Estimated by a model fitted to DFT

wurtzite AlN [P63mc], S on N's site next to Sr on Al's site | surrogate DFT-HSE06 | pairing energy ((S_N-Sr_Al)^0 formed from S_N^+1 + Sr_Al^-1, energy cost of separating the pair): 0.56 eV
β-trisilicon tetranitride, Na–Al defect pair (Na_Si–Al_Si) | ML-DFT-HSE06 | pairing energy ((Al_Si-Na_Si)^-1 formed from Al_Si^-1 + Na_Si^0, energy cost of separating the pair): 0.4 eV
α-quartz silicon dioxide [P3_221, trigonal], vacancy–Al defect pair (V_Si–Al_Si) | estimated DFT-HSE06 (remark: shallow levels aren't counted) | charge-state transition level (-2/-3) referenced to the VBM: 5.5 eV
wurtzite gallium(III) nitride [P6_3mc, hexagonal], Y–Ge defect pair (Y_Ga–Ge_Ga) | ML-predicted DFT-HSE06 | pairing energy (E_F at the CBM, energy cost of separating the pair): 0.06 eV
ordered Hf0.5Zr0.5O2 [Pc, monoclinic], N–Y defect pair (N_i–Y_Zr), long-range-ordered alloy | surrogate DFT-HSE06 (remark: shallow levels aren't counted) | charge-state transition level (+3/+2) referenced to the VBM: 0.65 eV
monoclinic ZrO2 [P21/c], K on Zr's site next to interstitial Ni | estimated DFT-HSE06 | pairing energy (neutral pair from neutral constituents, energy cost of separating the pair): 4.32 eV
β-gallia, Pd diffusing interstitially, q=0 | ML-predicted DFT-HSE06 | migration barrier: 0.39 eV
cubic scandium(III) oxide, H–As defect pair (H_i–As_Sc) | ML-DFT-HSE06 (remark: shallow levels aren't counted) | charge-state transition level (+1/-1) referenced to the VBM: 3.63 eV
indium gallium zinc oxide (InGaZnO4) [P2/m, monoclinic], Sc–Ag defect pair (Sc_In–Ag_Ga), long-range-ordered alloy | ML-DFT-HSE06 (remark: shallow levels aren't counted) | charge-state transition level (0/-1) referenced to the VBM: 0.92 eV
ZB indium(III) phosphide, P–B defect pair (P_In–B_In) | ML-predicted DFT-HSE06 | pairing energy (neutral pair from neutral constituents, energy cost of separating the pair): 0.22 eV
hexagonal boron nitride, Cu–La defect pair (Cu_i–La_B) | ML-DFT-HSE06 (remark: shallow levels aren't counted) | charge-state transition level (+3/+2) referenced to the VBM: 0.16 eV
2H-molybdenum(IV) sulfide, O–Ge defect pair (O_i–Ge_Mo) | ML-estimated DFT-HSE06 (remark: shallow levels aren't counted) | charge-state transition level (-1/-2) referenced to the VBM: 0.88 eV
3C-carborundum [F-43m, cubic], Cu–Cu defect pair (Cu_i–Cu_C) | ML-estimated DFT-HSE06 | pairing energy (E_F at the VBM, energy cost of separating the pair): 0.37 eV
zinc blende boron monoarsenide, Se diffusing interstitially, q=-2 | ML-DFT-r2SCAN | migration barrier: 1.91 eV
hexagonal lanthanum(III) oxide, Co–N defect pair (Co_i–N_O) | ML-predicted DFT-HSE06 (remark: shallow levels aren't counted) | charge-state transition level (+4/+2) referenced to the VBM: 1.56 eV
zinc blende gallium(III) arsenide [F-43m, cubic], O–Si defect pair (O_i–Si_Ga) | estimated DFT-HSE06 | pairing energy (E_F at the VBM, energy cost of separating the pair): 0.32 eV
cubic yttrium(III) oxide [Ia-3, cubic], Zr–As defect pair (Zr_Y–As_Y) | surrogate DFT-HSE06 (remark: shallow levels aren't counted) | charge-state transition level (-2/-3) referenced to the VBM: 5.16 eV
cassiterite (stannic oxide), S–Cu defect pair (S_O–Cu_Sn) | ML-estimated DFT-HSE06 | pairing energy ((Cu_Sn-S_O)^+1 formed from Cu_Sn^-1 + S_O^+2, energy cost of separating the pair): 3.77 eV
wurtzite zinc(II) oxide [P6_3mc, hexagonal], Be–La defect pair (Be_i–La_Zn) | ML-predicted DFT-HSE06 (remark: shallow levels aren't counted) | charge-state transition level (+3/+1) referenced to the VBM: 2.27 eV
bixbyite indium sesquioxide [Ia-3, cubic], Ni–Al defect pair (Ni_i–Al_In) | ML-estimated DFT-HSE06 | pairing energy ((Al_In-Ni_i)^+2 formed from Al_In^0 + Ni_i^+2, energy cost of separating the pair): 0.45 eV
monoclinic hafnium dioxide [P2_1/c, monoclinic], vacancy–Cu defect pair (V_O–Cu_Hf) | ML-DFT-HSE06 | pairing energy ((Cu_Hf-V_O)^-3 formed from Cu_Hf^-3 + V_O^0, energy cost of separating the pair): 1.32 eV
ceria (cerium(IV) oxide) [Fm-3m, cubic], Hf–As defect pair (Hf_Ce–As_O) | ML-DFT-HSE06 | pairing energy (E_F at midgap, energy cost of separating the pair): 1.06 eV
zinc blende Si0.5Ge0.5 [F-43m, cubic], Cd–Be defect pair (Cd_Ge–Be_Si), long-range-ordered alloy | estimated DFT-HSE06 | pairing energy ((Be_Si-Cd_Ge)^-1 formed from Be_Si^-2 + Cd_Ge^0 + h⁺, energy cost of separating the pair): 0.72 eV
zinc blende ZnS, diffusion of Zn-site Ti via Zn vacancies, q=0 | estimated DFT-r2SCAN | migration barrier: 1.52 eV
tetragonal strontium titanium oxide, B–Al defect pair (B_Sr–Al_Ti) | surrogate DFT-HSE06 (remark: shallow levels aren't counted) | charge-state transition level (+2/0) referenced to the VBM: 0.47 eV
zinc blende ZnSe, Cr–vacancy defect pair (Cr_i–V_Zn) | ML-DFT-HSE06 | pairing energy ((V_Zn-Cr_i)^-1 formed from V_Zn^-2 + Cr_i^+1, energy cost of separating the pair): 1.51 eV
alpha-quartz germanium oxide, La–Ga defect pair (La_Ge–Ga_Ge) | estimated DFT-HSE06 | pairing energy (Fermi level at the host's own trapped hole's level, energy cost of separating the pair): 0.51 eV
2H-tungsten(IV) selenide [P6_3/mmc, hexagonal], Mo–Br defect pair (Mo_W–Br_Se) | ML-predicted DFT-HSE06 | pairing energy ((Br_Se-Mo_W)^+1 formed from Br_Se^+1 + Mo_W^0, energy cost of separating the pair): -0.04 eV
cubic diamond (carbon), C–O defect pair (C_i–O_C) | estimated DFT-HSE06 | pairing energy ((O_C-C_i)^+2 formed from O_C^+1 + C_i^+1, energy cost of separating the pair): 3.81 eV
hafnium orthosilicate (HfSiO4) [I4_1/amd, tetragonal], Y–La defect pair (Y_Si–La_Hf) | surrogate DFT-HSE06 (remark: shallow levels aren't counted) | charge-state transition level (0/-1) referenced to the VBM: 1.02 eV
ZnTe [F-43m], W on Zn's site next to interstitial C | ML-DFT-HSE06 (remark: shallow levels aren't counted) | charge-state transition level (+2/+1) referenced to the VBM: 0.31 eV
alpha-aluminium oxide [R-3c, rhombohedral], Cr–Be defect pair (Cr_i–Be_Al) | ML-DFT-HSE06 (remark: shallow levels aren't counted) | charge-state transition level (-1/-2) referenced to the VBM: 8 eV